Properties predicted by machine learning (not first-principles results):

HfMg$_{15}$ScIn$_{3}$ (Fm$\bar{3}$c, #226) by ML-DFT (r2SCAN) => Poisson's ratio 0.274
Mg2TaCu3 (P4/mmm) by ML-DFT (r2SCAN) => Poisson's ratio 0.289
PtLi$_{2}$In$_{2}$Bi$_{2}$ (C2/m, #12) by ML-r²SCAN+rVV10 => Poisson's ratio 0.326
CaAg$_{2}$In$_{5}$ (Immm, #71) by ML-DFT (r2SCAN) => Poisson's ratio 0.346